A fitted model's guesses for real and hypothetical materials

hexagonal ThTaGe3 (P6_3/mmc) by ML-r²SCAN → B0 131 GPa
cubic SrIn (Fd-3m), (100) surface by ML-r²SCAN → surface formation energy 0.58 J/m²